These calculated values have been blurred a little, so none is exact

We ran approximate DFT-HSE06 on C on B's site next to O on N's site in h-BN (P63/mmc) and found that its charge-state transition level (−2/−1) referenced to the VBM is 4.54 eV. When La(Zr)–Ta(Zr) in monoclinic zirconium oxide is calculated with approximate DFT-HSE06, the charge-state transition level (0/+1) referenced to the VBM is 0.43 eV. When In(Ga)–V(Ga) in gallium monoarsenide is calculated with approximate DFT-HSE06 (remark: In_Ga–v_Ga can rearrange into a lower defect), the charge-state transition level (−1/0) referenced to the VBM is 0.4 eV. When Li on Ga's site next to Ti on Ga's site in β-Ga2O3 (C2/m) is calculated with approximate DFT-HSE06, the charge-state transition level (0/+1) referenced to the VBM is 0.59 eV. When Ca on Hf's site next to interstitial Cu in monoclinic HfO2 (P21/c) is calculated with approximate DFT-HSE06, the charge-state transition level (−1/0) referenced to the VBM is 2.83 eV. When Ga(In)–Fᵢ in cubic indium sesquioxide is calculated with approximate DFT-HSE06 (remark: Ga_In–F_i(+1) can rearrange into a lower defect; Ga_In–F_i(+1) is lower with its parts further apart; Ga_In–F_i can rearrange into a lower defect), the charge-state transition level (0/+1) referenced to the VBM is -0.1 eV. When V(Si)–Oᵢ in zinc-blende SiGe (F-43m, cubic) (an ordered alloy) is calculated with approximate DFT-HSE06 (remark: v_Si–O_i(0) can rearrange into a lower defect; v_Si–O_i(-1) can rearrange into a lower defect), the charge-state transition level (−1/0) referenced to the VBM is 0.33 eV. When N(O)–N(O) in α-aluminium oxide is calculated with approximate DFT-HSE06, the charge-state transition level (0/+1) referenced to the VBM is 2.33 eV. When Cd on Ga's site next to Ge on Ga's site in wurtzite GaN (P63mc) is calculated with approximate DFT-HSE06, the charge-state transition level (0/+1) referenced to the VBM is -0.05 eV. When Al(Si)–N(O) in α-quartz silicon(IV) oxide (P3₂21, trigonal) is calculated with approximate DFT-HSE06, the charge-state transition level (0/+1) referenced to the VBM is 1.61 eV. When Sc(Hf)–W(Hf) in hafnium zirconate (Pc, monoclinic) (an ordered alloy) is calculated with approximate DFT-HSE06, the charge-state transition level (+1/+2) referenced to the VBM is 0.28 eV. We ran approximate DFT-HSE06 on Te(Si)–Cᵢ in elemental silicon (remark: the host may rearrange around Te_Si–C_i(+1)) and found that its charge-state transition level (+1/+2) referenced to the VBM is 0.57 eV.